# Machine-learning estimates for known or invented materials (not calculations)

amorphous Ge50Se34Sb16 was studied in ML-r²SCAN+rVV10 (remark: a learned potential made the glass), where its density equals 5.13 g/cm³.
Within ML-r²SCAN+rVV10, amorphous In2O3-doped HfO2 (5.3 mol% In2O3) (remark: a learned potential made the glass) is found to have a density of 9.29 g/cm³.
Within ML-r²SCAN+rVV10, amorphous Sb36S35Se29 (remark: a learned potential made the glass) is found to have a density of 4.53 g/cm³.
Within ML-r²SCAN+rVV10, amorphous Al40Ge40Ti20 (remark: a learned potential made the glass) is found to have a density of 4.65 g/cm³.